Output of a DFT surrogate for materials that may not exist.

formula  space group  theory  predicted lowest direct bandgap [eV]
Ca5Be4Zn6As10  P-3m1  ML-DFT-HSE06  1.2